Crystal & Symmetry & Method & Infrared intensity sum [km/mol] \\
\hline
Co2Hf2O8Sr & P-3c1, trigonal & ML-r2SCAN & 10453 \\
O8Rb3TmV2 & P-3m1, trigonal & ML-r2SCAN & 10509 \\
AgCoF3 & Pm-3m & ML-r²SCAN+U and HSE06 & 1094 \\
rubidium peroxide (Rb2O2) & Immm, orthorhombic & ML-r²SCAN+rVV10 and r²SCAN & 558 \\
Ca3Cu2O12Pt2Sr3 & P21, monoclinic & ML-r²SCAN and HSE06 & 12834 \\
AsORh & P213, cubic & ML-r2SCAN & 1392 \\
Bi2BrDyO4 & P4/mmm, tetragonal & ML-r²SCAN+U and HSE06 & 6840 \\
Cs30Te3As8 & Fm-3m & ML-r²SCAN+rVV10 and r²SCAN & 2861 \\
BaFe2O5Pb & P1, triclinic & ML-r2SCAN & 6943 \\
Cr4MoO21Rh9 & P-1, triclinic & ML-r²SCAN+U and HSE06 & 19820 \\
B6CdO12Sr2 & R-3, rhombohedral & ML-r²SCAN+U and HSE06 & 15835 \\
AsCl6HgLi & C2, monoclinic & ML-r²SCAN+rVV10 and r²SCAN & 2473 \\
Lu2O5Sn & P21/c, monoclinic & ML-r2SCAN & 6174 \\
BeO6SrTi2 & R3, rhombohedral & ML-r2SCAN & 12966 \\
LuSe2Tl & R-3m, rhombohedral & ML-r²SCAN+rVV10 and r²SCAN & 978 \\
As2Li6Na3Sb2Y & P-1, triclinic & ML-r²SCAN and HSE06 & 3772 \\
Al5Bi4Cs2LiSb2 & P21/c, monoclinic & ML-r²SCAN+rVV10 and r²SCAN & 2572 \\
BeMg5N4 & Pmmn, orthorhombic & ML-r2SCAN & 8425 \\
BaO8SrW2 & I-4m2, tetragonal & ML-r²SCAN and PBEsol & 6308 \\
Al10S3Se2Si2Sn3 & P21/c, monoclinic & ML-r2SCAN & 6001 \\
HfN4Zr2 & C2/m, monoclinic & ML-r2SCAN & 17746 \\
CsS & I4/mcm & ML-r²SCAN+rVV10 and r²SCAN & 290 \\
Y2SiO5 & C2/c & ML-r2SCAN & 6435 \\
CaNa4P2 & R-3m, rhombohedral & ML-r²SCAN+rVV10 and r²SCAN & 2320 \\
AuInSe3Si & Cmcm, orthorhombic & ML-r²SCAN+rVV10 and r²SCAN & 1494 \\
Ga3N9Sc2Si3 & C2, monoclinic & ML-r2SCAN & 20617 \\
F8S & R-3, rhombohedral & ML-r2SCAN & 2492 \\
Al2Ge2O10SnSr & C2/c, monoclinic & ML-r2SCAN & 10306 \\
AcCa3O6Rh & R-3c, rhombohedral & ML-r²SCAN and HSE06 & 7376 \\
Ba2CrS6Ta & C2/m, monoclinic & ML-r²SCAN and HSE06 & 8922 \\
Ca5Ti2SiO11 & P31m & ML-r2SCAN & 18146 \\
Al2BaGe2O8 & P-3c1, trigonal & ML-r2SCAN & 7609 \\